ML-r2SCAN with HSE06's shift gives amorphous Hf44Ni34Al22 oxynitride with 40% N (remark: a learned potential made the glass; this method failed a lab check) a predicted band gap energy by the Tauc method of 3.3 eV.